{"compound": "IrGe on top of Ge(110)", "method": "ML-r2SCAN meta-GGA", "specific interface energy γ_i [J m⁻²]": 0.77}
{"compound": "Pb7SnSe8", "space_group": "Fm-3m", "system": "Pb and Sn on each other's sites, charge: 0", "method": "ML-r2SCAN+rVV10", "close anti-site pair energy [eV]": -0.03}
{"compound": "Sn–AlAs heterointerface, strained to Ge (110)", "method": "ML-HSE06 + spin-orbit coupling", "remark": "this method failed a lab check", "VBO (Sn relative to AlAs) [eV]": 1.40}
{"compound": "Ca3WInAs5", "space_group": "P63/m", "method": "ML-r2SCAN meta-GGA", "bulk resistivity at room temperature [μΩ·cm]": 109}
{"compound": "Ca1 Cl2 H18 Mn8 O6", "space_group": "P2₁", "method": "ML-r2SCAN+rVV10", "electron effective mass m* [mₑ]": 1.27}
{"compound": "glassy Se-Ge-Si (39 at.% Ge and 17 at.% Si, balance Se)", "method": "an ML model of a learned potential", "density [g/cm^3]": 4.12}
{"compound": "I2 Mg2 O2 Sr1", "space_group": "P2₁/c", "system": "N-for-O substitution", "method": "ML-r2SCAN with HSE06 band edges", "remark": "further charges may be stable", "trap level E_t − E_v (-/0) [eV]": 2.05}
{"compound": "As2 P3 Sc6 Se1", "space_group": "C2/m", "method": "ML-r2SCAN meta-GGA", "modulus of elasticity in shear [GPa]": 68}
{"compound": "(101̄0)-oriented Ga5 Mg3 Pt2 surface", "space_group": "P6₃/mmc", "method": "an ML model of the study of adsorption in HSE06+D4 (starting from r2SCAN's structures)", "HSE06-D4 adsorption energy of CO [eV]": -0.67}
{"compound": "glassy SiScON (33.2 at.% Si, 4.1 at.% Sc, 42.6 at.% O and 20 at.% N)", "method": "ML-HSE06 hybrid DFT", "remark": "a learned potential made the glass", "predicted bandgap with tail states [eV]": 4.34}
{"compound": "Bi1 C1 La1 Pt1 Sn2", "space_group": "R3̄m", "method": "ML-r2SCAN meta-GGA", "predicted energy gap [eV]": 0.00}
{"compound": "glassy Ta-Ba-Ti-O (cation ratio Ta:Ba:Ti = 81:13:6)", "method": "ML-r2SCAN with HSE06's shift", "remark": "a learned potential made the glass; this method failed a lab check", "predicted optical band gap E_g from the Tauc plot [eV]": 4.61}
{"compound": "F32 Si7 W1", "space_group": "P4₂/mnm", "method": "ML-optB86b-vdW", "predicted energy gap [eV]": 1.03}
{"compound": "Hf3 Mn3 Rh3 S20 Sc1 Ti4", "space_group": "P3̄m1", "method": "ML-r2SCAN meta-GGA", "remark": "without LO-TO splitting", "ω_max(Γ) [cm⁻¹]": 402}
{"compound": "Co1 Ge1 Nb1 O6", "space_group": "P4₂nm", "system": "at 300 kelvin", "method": "ML-r2SCAN+U", "isotopically pure lattice thermal conductivity [W m-1 K-1]": 15.2}
{"compound": "(0001)-oriented Ge2 Pt1 surface", "space_group": "P6₂22", "method": "ML-r2SCAN meta-GGA", "electron work function [eV]": 4.61}
{"compound": "hexagonal Ti(101̄1) on cubic BAs(110), fit 3", "method": "ML-r2SCAN+rVV10", "remark": "this method failed a lab check", "work of separation W_sep [J m⁻²]": 3.58}
{"compound": "rhombohedral RbLuSe₂(101̄4) on a rhombohedral GeTe(112̄0) substrate, fit 2", "method": "ML-r2SCAN+rVV10 with HSE06 band edges", "VBO (RbLuSe₂ relative to GeTe) [eV]": -0.80}
{"compound": "Ba3 N8 Si2 Ta2", "space_group": "Pca2₁", "method": "ML-r2SCAN meta-GGA", "modulus of elasticity in shear [GPa]": 45.8}
{"compound": "Ir1 K6 Mn1 Ta2 Te2", "space_group": "Pmm2", "method": "ML-r2SCAN meta-GGA", "E_f [eV per atom]": -0.35}
{"compound": "rock-salt NaI(100) on a cubic RuGe(110) substrate", "method": "ML-r2SCAN+rVV10 with HSE06 band edges", "VBO (NaI relative to RuGe) [eV]": -2.00}
{"compound": "O6 Ra1 U1 Zr1", "space_group": "P3̄1c", "system": "at 300 kelvin", "method": "ML-r2SCAN meta-GGA", "isotopically pure lattice thermal conductivity [W m-1 K-1]": 2.77}
{"compound": "rhombohedral B(112̄0) on rhombohedral SrCN₂(011̄2)", "method": "ML-r2SCAN+rVV10", "remark": "this method failed a lab check", "work of separation W_sep [J m⁻²]": 1.60}
{"compound": "In1 N2 Ta2", "space_group": "P2₁/c", "system": "In_Ta–Ta_In double antisite, charge: 0", "method": "ML-r2SCAN meta-GGA", "close anti-site pair energy [eV]": 4.04}